Rough figures, taken from calculations and perturbed at random

compound	symmetry	case	method	remark	result
wurtzite GaN	-	V_N-H_i complex	approximate HSE06	the atom fills the vacancy	binding energy (positive if they attract) (Fermi level at the valence band's top) -0.29 eV
rhombohedral LaAlO3	-	nearest-neighbour pair of the H_i defect and substitutional N on the O site	approximate HSE06	-	binding energy of the 0 complex 1.77 eV
wurtzite AlN	-	nearest-neighbor pair of a N_i interstitial and a Sc atom occupying an Al site	approximate HSE06	-	-1/-3 thermodynamic level (from VBM) 4.22 eV
HfZrO4	Pc	Mg_Hf substitution, an ordered alloy	approximate HSE06	-	(-1/-2) level measured from the valence band maximum 1.22 eV
monoclinic HfO2	-	carbon substituting for oxygen beside a carbon atom occupying an oxygen site	approximate HSE06	a level of C_O–C_O may be missing	complex binding energy, C_O(-1) + C_O(+1) → C_O–C_O(0) 4.71 eV
zinc-blende GaAs	-	S substituting for As paired with Sn substituting for Ga	approximate HSE06	-	fixed-charge binding energy (q = +2) 0.21 eV
α-Al2O3	-	complex of Y on the Al sublattice and Hf at a site normally held by Al at nearest-neighbour separation	approximate HSE06	-	complex binding energy with E_F at mid-gap 0.27 eV
quartz-type GeO2	-	single Si atom replacing Ge paired with the Si-on-Ge substitution at nearest-neighbour distance	approximate HSE06	-	energy gain upon Si_Ge(0) + Si_Ge(0) → Si_Ge–Si_Ge(0) 0.21 eV
4H-SiC	-	+1 state of interstitially diffusing K	approximate r2SCAN	r2SCAN's barrier changed by -0.42 eV from the smaller supercell to the larger, so it may not be converged in the cell's size; At the highest saddle the closed shell isn't the lowest electronic state	migration barrier (within the (0 0 1) plane) 2.07 eV
BN	F-43m	complex of a C_B substitution and an O_N substitution	approximate HSE06	-	+2/+1 level relative to the VBM 1.58 eV
α-quartz SiO2	P3221	Si vacancy next to a Li atom at an interstitial site	approximate HSE06	the host may rearrange around v_Si–Li_i(0); the host may rearrange around v_Si–Li_i(-1)	E(0/-1) − E_VBM 2.87 eV
SiGe, ordered as zinc blende (the real alloy is random)	-	0 state of C in interstitial configuration	approximate r2SCAN	-	energy barrier for diffusion (excluding formation) (in all three dimensions) 0.91 eV
hexagonal La2O3	P-3m1	H_i defect as a nearest neighbour of one N atom in place of a host O atom	approximate HSE06	the host may rearrange around N_O–H_i(+6); N_O–H_i(+6) may not be converged; the host may rearrange around N_O(+5); N_O(+5) may not be converged	defect-pair binding energy for N_O(+5) + H_i(+1) → N_O–H_i(+6) -0.32 eV
wurtzite ZnO	P63mc	F_O-V_Zn complex	approximate HSE06	-	0/-1 thermodynamic level (from VBM) 0.76 eV
monoclinic ZrO2	P21/c	Ge_Zr substitutional defect paired with substitutional Ge on the Zr site at nearest-neighbour distance	approximate HSE06	-	transition level for 0/-2 relative to the VBM 3.83 eV
zircon, ZrSiO4	-	single Al atom replacing Si and a vacant O site side by side	approximate HSE06	-	thermodynamic -1/-2 level above the valence band 6.01 eV
β-Si3N4	-	P_Si-Ti_Si complex	approximate HSE06	some electrons of P_Si–Ti_Si(-3) may be the host's own	fixed-charge binding energy for P_Si(-2) + Ti_Si(-1) → P_Si–Ti_Si(-3) -0.32 eV
diamond	-	complex of Al replacing a C atom and a B atom occupying a C site	approximate HSE06	-	defect-pair binding energy for Al_C(-1) + B_C(-1) → Al_C–B_C(-2) -2.81 eV
anatase TiO2	-	nearest-neighbor pair of a hydrogen atom at an interstitial site and a missing titanium atom	approximate HSE06	the host may rearrange around v_Ti–H_i(+1); the host may rearrange around v_Ti(0)	energy released by the reaction v_Ti(0) + H_i(+1) → v_Ti–H_i(+1) 0.4 eV
garnet Y3Al5O12	-	Ru atom at an interstitial site, q = +4, unpaired electrons: 2	approximate r2SCAN	In r2SCAN a form with the displaced host atom further from the guest, or the host further rearranged, lies up to 0.2 eV below the lowest compact form	migration barrier (in all three dimensions) 1.3 eV
cubic Y2O3	Ia-3	nearest-neighbor pair of an O interstitial and Si in place of one Y atom	approximate HSE06	the host may rearrange around Si_Y–O_i(0)	neutral-state association energy 3.28 eV
wurtzite BeO	-	fluorine in place of one oxygen atom paired with a fluorine atom occupying an oxygen site	approximate HSE06	F_O–F_O(-4) may not be converged; the host may rearrange around F_O–F_O(-4); some electrons of F_O(-3) may be the host's own	energy lowering upon pairing, F_O(-3) + F_O(-1) → F_O–F_O(-4) 1.13 eV
rutile SnO2	-	Ga substituting for Sn in the first coordination shell of substitutional Zn on the Sn site	approximate HSE06	the host may rearrange around Ga_Sn–Zn_Sn(0)	E_B (neutral) 1.28 eV
zinc-blende InP	F-43m	single In vacancy with the N-on-P substitution as its nearest neighbour	approximate HSE06	N_P–v_In can rearrange into a lower defect; v_In can rearrange into a lower defect	binding energy for E_F pinned at the conduction band's bottom 0.18 eV
hcp Co	-	vanadium–vacancy pair moving on the Co sublattice	approximate DFT-r2SCAN	-	Em (3D) 0.86 eV
2H-WS2	-	C substituting for S paired with Re on the W site	approximate HSE06	-	transition level above valence band (0/-1) 1.23 eV
bulk 2H-WSe2	-	N at a site normally held by Se paired with the Ta-on-W substitution at nearest-neighbour distance	approximate HSE06	-	binding energy of the complex formed via N_Se(0) + Ta_W(-1) + h⁺ → N_Se–Ta_W(0) 0.26 eV
Ga2O3	C2/m	Ni on interstitial sites carrying total charge +2, β-phase, unpaired electrons: 2	approximate r2SCAN	-	activation energy for migration (along [0 1 0]) 0.65 eV
InGaZnO4	P2/m	+3 state of the Cr interstitial, ordered crystalline, unpaired electrons: 3	approximate r2SCAN	r2SCAN's barrier changed by +0.41 eV from the smaller supercell to the larger, so it may not be converged in the cell's size	migration barrier (along [0 1 0]) 1.06 eV
MgO	Fm-3m	aluminum on the magnesium site next to nitrogen at an oxygen site	approximate HSE06	Al_Mg–N_O(+4) may not be converged	charge transition level (+4/+2) below the conduction band minimum 6.61 eV
Ru	P63/mmc	vacancy-mediated Zr_Ru (V_Ru partner), hcp	approximate r2SCAN	-	activation energy for migration (in all three dimensions) 3.17 eV
germanium	-	Ga on Ge's site next to a vacancy of Ge	approximate HSE06	-	binding energy of the complex formed via Ga_Ge(-1) + v_Ge(-2) → Ga_Ge–v_Ge(-3) 0.11 eV